Estimated by a model fitted to DFT

At the ML-estimated HSE06 level, I on Si moving with a neighbouring V_Si [+3] in 4H-SiC shows a migration energy of 6.61 eV.
At the surrogate r2SCAN level, interstitial Fe atoms with charge 0 in zinc-blende ZnTe shows a migration barrier of 0.51 eV.